Approximate values from a learned model for materials that may not exist (not first-principles results):

Q: What does ML-r2SCAN meta-GGA give for CuMg2Ga6 (space group Immm)?
A: The mean sound speed is 2.54 km/s.

Q: What does ML-r2SCAN meta-GGA give for the (010) surface of RaAg2O2 (space group Pmc21)?
A: The predicted gap at face is 1.40 eV.